These calculated values have been blurred a little, so none is exact.

In this work, the conduction band offset (second layer relative to the first layer) for the β-Ga2O3/β-(Al0.125Ga0.875)2O3 heterojunction, strained to β-Ga2O3 (001) at the approximate dielectric-dependent hybrid+SOC level is about 0.19 eV.
Note on the GaAs/Al0.375Ga0.625P0.6875Sb0.3125 heterojunction, strained to GaAs (001): conduction band offset (second layer relative to the first layer) with approximate HSE06+SOC is 0.2 eV.
We consider the In0.5625Al0.1875Ga0.25As/InAlAs (37.5% In) heterojunction, strained to InP (001), for which the approximate HSE06+SOC conduction band offset (second layer relative to the first layer) is about 0.5 eV.
When the ZnSeTe (75% Te)/ZnSTe (87.5% Te) heterojunction, strained to GaSb (001) is treated with approximate HSE06+SOC, the conduction band offset (second layer relative to the first layer) is 0.10 eV.
For the conduction band offset (second layer relative to the first layer) for the In0.25Al0.3125Ga0.4375P/Al0.9375Ga0.0625As0.8125P0.1875 heterojunction, strained to GaAs (001), the approximate HSE06+SOC value is about 0.0 eV.
For SrZrO3/SrSnO3 on SrZrO3(001) (remark: this method failed a lab check: barrier for electrons), the approximate dielectric-dependent hybrid+SOC conduction band offset (second layer relative to the first layer) is about -1.9 eV.
